## Ga3O3(PO4) (R3m)
ML-r2SCAN results
highest thickness coupling coefficient k_t²: 4.4 %